Hf4ZrC5 in R-3m; ML-r2SCAN meta-GGA; shear elastic modulus: 188 GPa
LuMn4Al4CdPd3 in P4/mmm, Al and Mn on each other's sites, charge: 0; ML-r2SCAN+rVV10; E_f (close antisite pair): 0.19 eV
MoNi₃/H-terminated diamond(110) stack; ML-r2SCAN meta-GGA; interface energy: 1.49 J/m^2
non-crystalline Bi₀.₇₇Ca₀.₂₃O₁.₃₈; ML-r2SCAN+rVV10 (remark: a learned potential made the glass); energy of formation ΔE_f: -1.61 eV/atom
BeMgTe₂ (102) in I-42d; ML-r2SCAN meta-GGA; ionization energy: 5.79 eV
B₁₁PSi₂ in Cmc2₁, migration of the B interstitial, ion charge: 3, path: the easiest; ML-r2SCAN+rVV10 on a learned potential's paths; diffusion barrier: 0.64 eV
amorphous SiO₂/HfO₂ interface modified by an oxide layer of 75 at.% Zr and 25 at.% Ce on a cation basis; ML-r2SCAN meta-GGA (remark: a learned potential made the glass; this method failed a lab check; the HfO2 is largely crystalline); threshold voltage shift: -0.294 V
NiSi in Pnma; ML-r2SCAN meta-GGA; mean linear CTE at 300 K: 9.5 ×10⁻⁶ K⁻¹